film of Cr(110) on ZnO(11−20) (wurtzite structure); ML-r2SCAN+rVV10 with HSE06 band edges; electron barrier: -0.31 eV